Machine-learning estimates, not calculations

| crystal | method | remark | ideal work of separation [J/m2] |
|---|---|---|---|
| orthorhombic BaZnOS(010)/orthorhombic Sr3Sn2O7(100) interface | ML-estimated r²SCAN+rVV10 | - | 0.45 |
| trigonal Ag2F(01-11)/trigonal SnS2(0001) interface | ML-estimated r²SCAN+rVV10 | this method failed a lab check: work of separation | 0.75 |
| hexagonal Ti2AlC(0001)/cubic PbS(100) interface | ML-estimated r²SCAN+rVV10 | this method failed a lab check: work of separation | 3.44 |
| Im-3m V(111) on R-3c TeO3(01-12) | ML-estimated r²SCAN+rVV10 | this method failed a lab check: work of separation | 8.37 |
| SrVO3(110) covered by Hf(0001) | ML-estimated r²SCAN+rVV10 | this method has passed no lab check, and failed one on pairs that react | 3.21 |
| Pnma MoO3(100) on P-4m2 InGaSb2(100) [zincblende (110)] | ML-estimated r²SCAN+rVV10 | - | 0.38 |
| ZrSi2(001) covered by RuAl(110) | ML-estimated r²SCAN+rVV10 | this method has passed no lab check, and failed one on pairs that react | 3.72 |
| cubic LaSe(100)/rhombohedral BaSiF6(10-10) interface | ML-estimated r²SCAN+rVV10 | this method failed a lab check: work of separation | 0.53 |
| orthorhombic CuTe(001)/orthorhombic Bi2TeO6(110) interface | ML-estimated r²SCAN+rVV10 | this method failed a lab check: work of separation | 0.33 |
| monoclinic Pt6Si5(001)/monoclinic Ir4Si5(10-1) interface | ML-estimated r²SCAN+rVV10 | - | 3.12 |
| hexagonal Tc(10-11)/orthorhombic YScO3(110) interface | ML-estimated r²SCAN+rVV10 | this method failed a lab check: work of separation | 1.83 |
| Pm-3m LaSn3(111) on P-6m2 MoC(10-10) | ML-estimated r²SCAN+rVV10 | - | 2.36 |